Machine-learning estimates, not calculations

Fm-3m Co2FeAl(111) on P4/mmm CuAu(110) | ML-estimated r2SCAN+rVV10 | ideal work of separation (W_sep) 3.22 J m⁻²
orthorhombic PtGeSe(010) on top of cubic lithium orthoniobate (100) | ML-estimated r2SCAN+rVV10 | ideal work of separation (W_sep) 0.4 J m⁻²
cubic iridium(110) on top of hexagonal Hf5Si3(0001) | ML-estimated r2SCAN+rVV10 | ideal work of separation (W_sep) 6.54 J m⁻²
monoclinic tantalum diarsenide (10-1) on top of cubic iridium(100) | ML-estimated r2SCAN+rVV10 | ideal work of separation (W_sep) 3.53 J m⁻²
monoclinic titanium monoxide (001) on top of orthorhombic scandium monogermanide (010) | ML-estimated r2SCAN+rVV10 | ideal work of separation (W_sep) 1.57 J m⁻²
cubic MgRh2O4(100) on top of trigonal tellurium(10-10) | ML-estimated r2SCAN+rVV10 | ideal work of separation (W_sep) 1.6 J m⁻²
Cmcm ZrSi2(010) on P-3m1 MgO2H2(0001) | ML-estimated r2SCAN+rVV10 (remark: this method failed a lab check: work of separation) | ideal work of separation (W_sep) 0.38 J m⁻²
hexagonal AuSn(10-11) on top of cubic barium stannate (110) | ML-estimated r2SCAN+rVV10 (remark: this method failed a lab check: work of separation) | ideal work of separation (W_sep) 1.45 J m⁻²
cubic copper(110) on top of tetragonal silver indium selenide (103) | ML-estimated r2SCAN+rVV10 (remark: this method failed a lab check: work of separation) | ideal work of separation (W_sep) 1.69 J m⁻²
Pm-3m YAg(111) on P6322 BaAl2O4(0001) | ML-estimated r2SCAN+rVV10 (remark: this method failed a lab check: work of separation) | ideal work of separation (W_sep) 2.73 J m⁻²
I-42m Cu2CdSnS4(001) on Fd-3m C(100) | ML-estimated r2SCAN+rVV10 | ideal work of separation (W_sep) 2.03 J m⁻²
tetragonal InGaAs2(100) [zincblende (110)] on top of silica(100) [I-42d] | ML-estimated r2SCAN+rVV10 | ideal work of separation (W_sep) 1.09 J m⁻²